Compound & Symmetry & System & Theory & Remark & Result \\
\hline
Zn$_{0.43}$In$_{0.42}$Ge$_{0.11}$Sn$_{0.04}$O$_{1.36}$ glass & - & - & ML-r2SCAN+rVV10 & a learned potential made the glass & Young's modulus E 100 GPa \\
intermetallic Mg$_4$IrPt$_2$ & No. 166 & - & ML-DFT-r2SCAN & - & compression modulus 106 GPa \\
yttrium chromium indium sulfide Y$_2$Cr$_2$In$_6$S$_{15}$ & No. 8 & - & ML-DFT-r2SCAN & - & m$_h$ 2.91 m_0 \\
interface of GaSb$_{0.3125}$As$_{0.6875}$ with ZnTe$_{0.6875}$S$_{0.3125}$, strained to InP (110) & - & - & ML-HSE06 with spin–orbit coupling & this method failed a lab check & valence band offset ΔE$_v$ (positive if lower in ZnS$_{0.3125}$Te$_{0.6875}$) 0.65 eV \\
gallium sulfide Ga$_2$S$_5$ & No. 36 & - & ML-r2SCAN and r2SCAN+rVV10 & - & electronic dielectric constant 5.91 \\
K$_3$PaSnGeCl$_{11}$ & No. 2 & - & ML-r2SCAN+rVV10 & - & E$_{form}$ -1.85 eV/atom \\
Ba$_2$GaSiP & No. 11 & - & ML-r2SCAN+rVV10 & - & effective mass of electrons 0.48 m_0 \\
tantalum silicon aluminum oxynitride glass (Si/(Ta+Si+Al) = 0.36, Al/(Ta+Si+Al) = 0.14, N/(N+O) = 0.09) & - & - & ML-DFT-r2SCAN & a learned potential made the glass & per-atom formation energy -2.75 eV/atom \\
Sr2Sb2O7 & Imma & - & ML-DFT-r2SCAN & - & shear modulus μ 90 GPa \\
CaLaGa3OS6 & Cmm2 & - & ML-DFT-r2SCAN & - & predicted band gap 2.93 eV \\
CrB$_4$(100) contact to RbH(100) & - & - & ML-r2SCAN+rVV10 with HSE06 band edges & this method failed a lab check & Φ$_{Bn}$ 0.63 eV \\
Rb9In4As7 & P-1 & (100) surface & ML-DFT-r2SCAN & - & ionization potential (IP) 2.32 eV \\
Co$_4$O$_3$(AsO$_4$)$_2$ & No. 2 & - & ML-r2SCAN+U & without LO-TO splitting & top zone-centre optical mode 886 1/cm \\
Cu$_2$HgSnTeSe$_3$ & No. 8 & H interstitial & an ML model of the study of a defect (r2SCAN+rVV10, against HSE06's band edges) & further charges may be stable & mid-gap defect formation energy in the most favourable chemical-potential limit 1.31 eV \\
Tb2CdSb6Te3S10 & Pnma & at 300 K & ML-DFT-r2SCAN & - & k$_L$ (no isotope scattering) 0.87 W/(m K) \\
interface of Ca$_{0.5}$Sr$_{0.5}$SnO$_3$ with KNbO$_3$, strained to NaTaO$_3$ (001) & - & - & an ML model of a dielectric-dependent hybrid with spin–orbit coupling & this method failed a lab check & valence band offset ΔE$_v$ (positive if lower in KNbO$_3$) -0.60 eV \\
Ca2ZrO3 & P21/m & - & ML-DFT-r2SCAN & without LO-TO splitting & top zone-centre optical mode 548 1/cm \\
B$_{11}$H$_8$KNO & No. 2 & - & ML-r2SCAN+rVV10 & - & predicted band gap 4.28 eV \\
CuPtTeO$_6$ & No. 15 & - & ML-DFT-r2SCAN & - & m$_h$ 3.5 m_0 \\
calcium tin telluride CaSn$_2$Te$_3$ & No. 139 & neutral missing Te atom, μ_Te at the Te-rich limit & ML-r2SCAN+rVV10 & - & ΔE$_f$ 2.62 eV \\
interface of In$_{0.75}$Al$_{0.25}$As$_{0.75}$Sb$_{0.25}$ with Al$_{0.3125}$In$_{0.6875}$As, strained to In$_{0.125}$Al$_{0.875}$Sb (110) & - & - & ML-HSE06 with spin–orbit coupling & this method failed a lab check & valence band offset ΔE$_v$ (positive if lower in In$_{0.6875}$Al$_{0.3125}$As) 0.16 eV \\
Na(110) on GeO2(101) (rutile structure) & - & - & ML-r2SCAN+rVV10 & this method failed a lab check & W$_{sep}$ 1.86 J m-2 \\
Pb$_3$SiO$_8$ & No. 5 & - & ML-DFT-HSE06 & - & electronic dielectric constant 4.85 \\
Ni(111) on Bi2O3(010) (bismite structure) & - & - & ML-r2SCAN+rVV10 with HSE06 band edges & - & Φ$_{Bn}$ 1.27 eV \\